Estimated by a model fitted to DFT

surrogate r2SCAN+rVV10 gives a BaNiO3(11-20)/AuI(001) stack an interfacial work of separation of 0.37 J m⁻².
surrogate r2SCAN+rVV10 predicts that a ZrH2(101)/Cr(111) stack has an interfacial work of separation of 2.56 J m⁻².
surrogate r2SCAN+rVV10 gives a CoSi2(111)/cubic ZrO2(111) stack (remark: this method failed a lab check: work of separation) an interfacial work of separation of 1.78 J m⁻².
surrogate r2SCAN+rVV10 gives a Ta3Al2C(100)/PtAl(110) stack an interfacial work of separation of 3.82 J m⁻².
surrogate r2SCAN+rVV10 gives a MgAu(110)/Pt3Si(11-1) stack an interfacial work of separation of 2.68 J m⁻².
surrogate r2SCAN+rVV10 gives Cmcm ZrSi2(010) on Fm-3m NaF(100) (remark: this method failed a lab check: work of separation) an interfacial work of separation of 0.64 J m⁻².
surrogate r2SCAN+rVV10 predicts that a Fe3Al(110)/LaScO3(001) stack (remark: this method failed a lab check: work of separation) has an interfacial work of separation of 1.81 J m⁻².
surrogate r2SCAN+rVV10 gives a Ta2Si(112)/CuS(0001) stack an interfacial work of separation of 3.48 J m⁻².
surrogate r2SCAN+rVV10 predicts that a HgCdO2(11-1)/RuGe(100) stack has an interfacial work of separation of 1.52 J m⁻².
surrogate r2SCAN+rVV10 predicts that a hexagonal BN(0001)/AgAuF4(100) stack has an interfacial work of separation of 0.37 J m⁻².
surrogate r2SCAN+rVV10 gives CuZn(110) bonded to rhombohedral trifluoride-type AlF3(10−10) (remark: this method failed a lab check: a work of adhesion's change between two substrates) an interfacial work of separation of 0.22 J m⁻².
surrogate r2SCAN+rVV10 gives a NaNO3(10-14)/CaSe(100) stack an interfacial work of separation of 0.34 J m⁻².